Neural-network predictions

ML-r2SCAN and r2SCAN+rVV10 predicts that Ru2TeS3 (P21) has a normal-incidence reflectance below the band gap of 0.355.
ML-HSE06 hybrid DFT predicts that Mg2NdSbO6 (P1) has a normal-incidence reflectance below the band gap of 0.094.
ML-r2SCAN and r2SCAN+rVV10 gives C5H7N3O2S (P21/c) a normal-incidence reflectance below the band gap of 0.070.
ML-HSE06 hybrid DFT predicts that Sr3Ta6Si4S26 (P-62m) has a normal-incidence reflectance below the band gap of 0.191.
ML-r2SCAN+U and PBEsol+U predicts that Ruddlesden-Popper Sr3Mn2O7 has a normal-incidence reflectance below the band gap of 0.220.
ML-HSE06 hybrid DFT predicts that SrIn2As2O7 (R32) has a normal-incidence reflectance below the band gap of 0.073.
ML-r2SCAN and r2SCAN+rVV10 predicts that MgBe4S5 (I-4) has a normal-incidence reflectance below the band gap of 0.134.
ML-HSE06 hybrid DFT predicts that calcium pentafluoroaluminate (CaAlF5) (Immm) has a normal-incidence reflectance below the band gap of 0.0251.